Crystal; Space group; System; Functional; Remark; Result
amorphous Si81Zr19 oxynitride with 40% N; -; -; ML-r²SCAN with HSE06's shift; "a learned potential made the glass; this method failed a lab check"; predicted Tauc gap energy ET 3.90 eV
AlTiTaN4; I212121; Ta vacancy; ML-DFT-HSE06; further charges may be stable; ε(0/-1) − Ev 0.89 eV
Rh5Ca2N3; P4/mbm, no. 127; -; ML-DFT-r2SCAN; -; plasma frequency ωp 4.25 eV
Al3Co6Mg(113) surface; P21/m, no. 11; -; ML-DFT-r2SCAN; -; vacuum work function 4.57 eV
Ca-terminated orthorhombic perovskite-type CaSnO3(010)–W(110) interface; -; -; ML-r²SCAN+rVV10; this method failed a lab check; separation work 1.44 J m-2
NbHPo2; R3m, no. 160; -; ML-DFT-HSE06; -; predicted VBM–CBM gap 1.21 eV
Zn4VPu; F-43m, no. 216; -; ML-DFT-r2SCAN; -; modulus of elasticity in shear 57 GPa
HfSiO4 with a SnTi overlayer; -; -; ML-DFT-r2SCAN; "a learned potential made the glass; this method failed a lab check"; effective work function 4.27 eV